rhombohedral BaThAl (space group R-3m, #166) by ML-DFT (r2SCAN) -> predicted Eg 0.00 eV
orthorhombic AgPtRhO₄ (space group Imma, #74) by ML-DFT (r2SCAN) -> predicted Eg 0.98 eV
tetragonal MnPd₁₄Al (space group P4/mmm, #123) by ML-DFT (r2SCAN) -> predicted Eg 0.00 eV
monoclinic YMgAuO₃ (space group P2₁/c, #14) by ML-DFT (r2SCAN) -> predicted Eg 2.41 eV
rhombohedral Pt₁₅Bi₂ (space group R-3, #148) by ML-r²SCAN+rVV10 -> predicted Eg 0.00 eV
monoclinic H₆RhC₁₉Br₂F₉ (space group P2₁/c, #14) by ML-r²SCAN+rVV10 -> predicted Eg 1.82 eV
monoclinic Y₁₂AlSi₄Ge₆ (space group C2/m, #12) by ML-DFT (r2SCAN) -> predicted Eg 0.00 eV
orthorhombic NaCd₂ZnF₈ (space group Cmmm, #65) by ML-DFT (r2SCAN) -> predicted Eg 0.00 eV